About these data: all values are estimated by a machine-learned model of the named method and are neither calculated nor measured. Some random noise has been added.

For the nearest-neighbour pair of interstitial Hf and Hf at an interstitial site in germanium, the estimated HSE06 pair binding strength (energy by which the neutral pair lies below its separate neutral constituents) is about 1.8 eV.
With exchange and correlation described by estimated r2SCAN, the segregation energy (minimum dopant energy over interface sites minus its energy within the semiconductor) for a single Ti interstitial placed at the Co (hcp)-on-Ge(110) interface (remark: an idealized interface) is -3.27 eV.
The predicted neutral-pair binding energy for interstitial Na in the first coordination shell of As substituting for Si in SiGe, ordered as zinc blende (the real alloy is random), using estimated HSE06, is 0.3 eV.
The short answer is that the estimated r2SCAN dopant segregation energy (best interface site relative to the semiconductor interior, negative if the interface is preferred) for a substitutional In atom placed at the LaRh3-on-Si(111) interface (remark: an idealized interface) is about -1.8 eV.
We report the estimated HSE06 defect-defect binding energy for GaP containing the Ta_i defect and one W atom in an interstitial position as nearest neighbours (remark: all defects neutral) as 1.67 eV.
System: an interstitial Ru atom attached to a dopant-vacancy complex of composition Ga2V in Ge (Fd-3m); functional: estimated HSE06; interstitial detachment energy (cost of moving the added interstitial far from the cluster, all species neutral): 3.2 eV.
Question: For interstitial Nb immediately neighbouring an interstitial Nb atom in BeO, what is the pair dissociation energy (energy needed to split the neutral pair into isolated neutral defects) in estimated HSE06? Answer: about 1.9 eV.
Entry for an extra Ru atom between lattice sites at an interface site in the TiCu2Al/Si(110) stack (remark: an idealized interface): estimated r2SCAN interfacial segregation energy = about -2.1 eV.
Q: What is the estimated HSE06 association energy (energy released on pairing, with all species neutral) for a complex of Si occupying one Ga site and Br at a site normally held by O at nearest-neighbour separation in Ga2O3 (C2/m)? A: -0.4 eV.
Density functional theory with estimated r2SCAN+rVV10 puts the work of separation for the Cr(110)/FeB-type TiB(210) stack with S at 0.25 monolayer coverage between the layers (remark: this method has passed no lab check, and failed one on pairs that react) at 2.7 J/m2.
The estimated r2SCAN result for the work of separation (relaxed, with the impurity staying on whichever surface gives the lower energy) of TiN(001) bonded to NiGe(210) (MnP structure) with N at 1/3 monolayer coverage in between (remark: not checked against measurements) is 0.8 J/m².
In this work, the trapping energy (energy released when the neutral cluster binds one more neutral interstitial) for the C interstitial bound to a vacancy with three In on neighbouring lattice sites in germanium at the estimated HSE06 level is about 4.0 eV.
